Estimates, from a fitted model

For each compound: ML-estimated high-frequency dielectric constant; ML-estimated dielectric constant; ML-estimated hardness H [GPa]; ML-estimated Debye characteristic temperature [K]
ZnMnDy2O6: 4.91, 18, 10.6, 425
HgH: 6.7, 15, 0.72, 113
Dy4Gd6Ti4W3O32: 4.68, 23, 7.2, 413
Co0.03Hf0.97S2 [P-3m1, #164]: 7.2, 24, 2.78, 230
Be0.58Mg0.42O: 2.89, 9, 11.0, 1017
PtIr0.05Nb1.95O6: 6.6, 29, 8.1, 425
Zr6MnAgC4N12: 6.4, 18, 8.3, 409
TaCsN2: 5.3, 16, 5.7, 231
SnCu2SrSe4: 7.7, 13, 2.01, 218
Ba4LaEr6PO13: 4.34, 20, 7.7, 338
Ba0.2Fe0.8F2: 2.25, 8, 2.55, 356
AlNa7Sb2S8: 4.43, 11, 1.44, 246
Ir3Ni2O8 [P6_3mc, #186]: 9.2, 11, 10.0, 344
Fe2Sr0.85Ba0.15Se4: 8.2, 16, 1.43, 194
Ge0.96Se0.05Te: 38.0, 100, 1.13, 214
KCCl5: 2.76, 5.2, 0.475, 173